Estimated by a model fitted to DFT

| crystal | theory | remark | work of separation [J/m²] |
|---|---|---|---|
| I4/mmm ZrH2(112) on P3221 SiO2(10-11) | surrogate r²SCAN+rVV10 | this method failed a lab check: work of separation | 2.6 |
| C2/m TiO(001) on Pnnm PtGe2(010) | surrogate r²SCAN+rVV10 | - | 2.02 |
| KMgH3(100) [Pm-3m] with a SrNbO3(010) [Pnma] overlayer | surrogate r²SCAN+rVV10 | this method failed a lab check: work of separation | 1.09 |
| PtIn2(111) [Fm-3m] with a MgAg(100) [Pm-3m] overlayer | surrogate r²SCAN+rVV10 | - | 1.62 |
| I41md TaAs(103) on R-3m SrCN2(11-20) | surrogate r²SCAN+rVV10 | this method failed a lab check: work of separation | 0.68 |
| GeTe(11-20) [R3m] with a Ta(100) [Im-3m] overlayer | surrogate r²SCAN+rVV10 | this method failed a lab check: work of separation | 3.25 |
| CaCd2Sb2(01-11) [P-3m1] with a LaNi2(111) [Fd-3m] overlayer | surrogate r²SCAN+rVV10 | this method failed a lab check: work of separation | 1.78 |
| BaWO4(101) [I4_1/a] with a BN(110) [F-43m] overlayer | surrogate r²SCAN+rVV10 | - | 0.63 |
| TiAl(101) on CoO-ended PtCoO2(01−11) (delafossite structure) | surrogate r²SCAN+rVV10 | this method has passed no lab check, and failed one on pairs that react | 3.73 |
| LiCl(100) [Fm-3m] with an AgCl(100) [Fm-3m] overlayer | surrogate r²SCAN+rVV10 | - | 0.32 |
| W(100) [Im-3m] with a NiAl(110) [Pm-3m] overlayer | surrogate r²SCAN+rVV10 | - | 4.23 |
| Au(111) [Fm-3m] with a NbSi2(10-11) [P6_222] overlayer | surrogate r²SCAN+rVV10 | - | 2.74 |
| Fd-3m Si(100) on Pnma CaSnO3(100) | surrogate r²SCAN+rVV10 | - | 2.4 |
| Pt(100) [Fm-3m] with a ZrN(100) [Fm-3m] overlayer | surrogate r²SCAN+rVV10 | - | 4.32 |
| ZnSb2O6(100) [P4_2/mnm] with a BaS(100) [Fm-3m] overlayer | surrogate r²SCAN+rVV10 | - | 0.97 |
| V2C(010) [Pbcn] with a V6C5(0001) [P3_112] overlayer | surrogate r²SCAN+rVV10 | - | 5.77 |
| Pnnm RuSb2(110) on Cmcm KCuO2(010) | surrogate r²SCAN+rVV10 | - | 0.38 |
| TiN(001)/rock salt-structured VN(001) interface | surrogate r²SCAN+rVV10 | this method has passed no lab check, and failed one on pairs that react | 1.34 |
| Sr3SiO(010) [Pnma] with a Sr4As2O(001) [I4/mmm] overlayer | surrogate r²SCAN+rVV10 | - | 1.12 |
| P42/m La2Pd2O5(100) on I4/mmm Bi2O2Se(112) | surrogate r²SCAN+rVV10 | - | 1.38 |
| CuAl2(101) [I4/mcm] with an Au(110) [Fm-3m] overlayer | surrogate r²SCAN+rVV10 | - | 2.78 |
| InS(010) [Pnnm] with a PaIr3(110) [Pm-3m] overlayer | surrogate r²SCAN+rVV10 | this method failed a lab check: work of separation | 2.92 |
| GaP(110) [F-43m] with a NdCd(110) [Pm-3m] overlayer | surrogate r²SCAN+rVV10 | this method failed a lab check: work of separation | 2.04 |
| TmTl(110) [Pm-3m] with an Ir(100) [Fm-3m] overlayer | surrogate r²SCAN+rVV10 | - | 4.36 |
| R-3c TeO3(0001) on R-3c NaNO3(0001) | surrogate r²SCAN+rVV10 | - | 0.64 |
| CaMg2N2(0001) [P-3m1] with an IrGe4(0001) [P3_121] overlayer | surrogate r²SCAN+rVV10 | this method failed a lab check: work of separation | 1.67 |
| PbTiO3(210) [P4mm] with a RbLuS2(10-14) [R-3m] overlayer | surrogate r²SCAN+rVV10 | - | 1.5 |
| SbI3(0001) [R-3] with a CaCd2P2(0001) [P-3m1] overlayer | surrogate r²SCAN+rVV10 | - | 0.44 |
| Nb5Si3(110) [I4/mcm] with a PdTe2(0001) [P-3m1] overlayer | surrogate r²SCAN+rVV10 | - | 2.7 |
| CaSO4(001) [Cmcm] with a Ni3Sn4(20-1) [C2/m] overlayer | surrogate r²SCAN+rVV10 | this method failed a lab check: work of separation | 0.29 |
| Pm-3m MgAu(110) on P21/c Pt5Se4(001) | surrogate r²SCAN+rVV10 | - | 1.77 |
| HfSiO4(100) [I4_1/amd] with a Sn(110) [I4_1/amd] overlayer | surrogate r²SCAN+rVV10 | this method failed a lab check: work of separation | 0.58 |